Read every value below as a machine-learned estimate of what the stated method would give, not as a calculation or measurement. Some random noise has been added.

At the surrogate r2SCAN+rVV10 level, the work of separation for W(110) on TaN-ended ε-Fe2N-type Ta2N(10-11) with 0.80 ML of O trapped beneath the film (remark: this method has passed no lab check, and failed one on pairs that react) is about 2.3 J/m².
The entry for the CuPd(110)/zircon-type YVO4(100) stack with 1.1e15 atoms/cm² of O between the layers (remark: not checked against measurements) records the surrogate r2SCAN film-substrate work of separation (including relaxation, with the impurity remaining on the surface where it is more stable) as 0.31 J/m².
Entry for the interface between Rh(001) and scheelite-type BaWO4(001) containing 7.9 atoms/nm² of F (remark: not checked against measurements): surrogate r2SCAN separation energy per unit area (after relaxation, impurity kept on the side that minimizes the energy) = 0.71 J/m2.
Question: For an interface holding a sheet density of 1.0e15 S atoms per cm² between Ta(110) and rock salt-type MgO(110) (remark: this method failed a lab check: a work of adhesion's change between two substrates), what is the work of separation (relaxed separated slabs minus the joined interface, per unit area, with the impurity on its preferred side) in surrogate r2SCAN+rVV10? Answer: about 0.84 J/m².
Surrogate r2SCAN | a layer of In(101) on a substrate of rock salt-type VN(001) with 14.2 Si atoms per square nanometre sandwiched between them (remark: not checked against measurements) | interfacial work of separation | about 0.7 J/m2
We report the surrogate r2SCAN separation energy per unit area (after relaxation, impurity kept on the side that minimizes the energy) for the Au(001)/FeB-type TiSi(110) boundary decorated with 9.0 Cl atoms per square nanometre (remark: not checked against measurements) as 0.1 J/m².
For Ta(110) on wurtzite-type GaN(10-10) with H at a dose of 5.3e14 cm^-2 where the two meet (remark: this method failed its lab check), the surrogate r2SCAN+rVV10 relaxed work of separation (impurity left on the energetically preferred surface) is 2.8 J/m².
The relaxed film-substrate work of separation that surrogate r2SCAN assigns to the TiN(001)/polar orthorhombic hafnia-type HfO2(100) interface with O impurities at 2.4e14 cm⁻² (remark: not checked against measurements) is 1.5 J/m2.
Surrogate r2SCAN predicts the relaxed work of separation for the Cu(001)/wurtzite-type ZnO(10-10) interface after the addition of an amount of Cl equivalent to 0.44 ML (remark: not checked against measurements) to be about 0.07 J/m2.
Surrogate r2SCAN+rVV10 predicts the work of adhesion (energy per area to part the interface into relaxed surfaces, leaving the impurity where the energy is lower) for the Ag(111)/YF3(111) (β-YF3 structure) interface with H at 0.38 monolayer coverage (remark: this method failed a lab check: a work of adhesion's change between two substrates) to be about 0.24 J/m2.
For Ir(111) deposited over Cr at an areal density of 5.7 nm^-2 on rhombohedral MoB2-type MoB2(10-14) (remark: this method has passed no lab check, and failed one on pairs that react), the surrogate r2SCAN+rVV10 work of adhesion (energy per area to part the interface into relaxed surfaces, leaving the impurity where the energy is lower) is about 4.9 J/m2.
This section concerns the Os(0001)/tetragonal zirconia-type ZrO2(101) boundary decorated with 1.3e15 atoms/cm² of B (remark: not checked against measurements), whose relaxed separation work in surrogate r2SCAN is 1.6 J/m².
Result for Au(001) on Li2SiO3(100) (lithium metasilicate structure) with H at 7.0 atoms per nm² between them (remark: this method failed a lab check: a work of adhesion's change between two substrates), surrogate r2SCAN+rVV10 level, work of separation (relaxed, with the impurity staying on whichever surface gives the lower energy): 0.46 J/m².
Applied to the interface between Pt(111) and rutile-type RuO2(100) containing Al at an areal density of 11.5 nm^-2 (remark: this method has passed no lab check, and failed one on pairs that react), surrogate r2SCAN+rVV10 gives the work of separation (relaxed, with the impurity staying on whichever surface gives the lower energy) as 3.9 J/m2.
The surrogate r2SCAN+rVV10 data give the separation energy per unit area (after relaxation, impurity kept on the side that minimizes the energy) for Au(111) on Ti-ended Ti2SC(0001) (211 MAX structure) with 3.2 Cr atoms per square nanometre where the two meet (remark: this method has passed no lab check, and failed one on pairs that react) as about 4.1 J/m2.
